These calculated values have been blurred a little, so none is exact.

Entry for H in an interstitial position complexed with a Ge vacancy in diamond-cubic germanium (remark: at or just beyond a band edge in HSE06): approximate HSE06 donor level (0/+1) above E_v = 0.1 eV.
The value we adopt for the approximate r2SCAN double acceptor level (-2/-1) above E_v of Si on the Hf site in ordered Hf0.5Zr0.5O2 (Pc, No. 7, ordered alloy phase) (remark: some electrons of Si_Hf(-2) may be the host's own) is 4.48 eV.
For a system consisting of a F interstitial in α-calcium difluoride, the approximate r2SCAN acceptor level (-1/0) above E_v is about 0.22 eV.
Method: approximate r2SCAN; property: transition level (-2/0) above E_v; structure: Sn on Hf's site next to W on Hf's site in monoclinic HfO2 (P21/c); value: 3.83 eV.
The donor level (0/+1) above E_v obtained with approximate HSE06 for Sc on the Mg site complexed with B on the Mg site in rock-salt magnesium monoxide is about 5.77 eV.
With the approximate PBE0 functional, the transition level (+5/+6) above E_v for Li in an interstitial position complexed with N on the O site in baddeleyite-type hafnium(IV) oxide (remark: N_O–Li_i(+6) may not be converged; N_O–Li_i(+5) may not be converged) works out to 1.08 eV.
Approximate PBE0 predicts the acceptor level (-1/0) above E_v for Zr on the Hf site complexed with Zr on the Hf site in monoclinic hafnium(IV) oxide to be about 5.5 eV.
In the approximate PBE0 description of N on the O site complexed with Hf on the La site in A-lanthanum sesquioxide (remark: the host may rearrange around Hf_La–N_O(+6); Hf_La–N_O(+6) may not be converged; Hf_La–N_O(+5) may not be converged), the transition level (+5/+6) above E_v is 1.78 eV.
Q: What is the approximate r2SCAN transition level (-4/-2) above E_v for Ge on Zr's site next to interstitial O in monoclinic ZrO2 (P21/c)? A: about 3.7 eV.
The acceptor level (-1/0) above E_v for Ba on Hf's site next to interstitial F in monoclinic HfO2 (P21/c) (remark: Ba_Hf–F_i can rearrange into a lower defect), according to approximate r2SCAN, is 0.50 eV.
Within approximate PBE0, the transition level (-2/0) above E_v for N on the O site complexed with La on the Zr site in ordered Hf0.5Zr0.5O2 (Pc, No. 7, ordered alloy phase) comes to 2.36 eV.
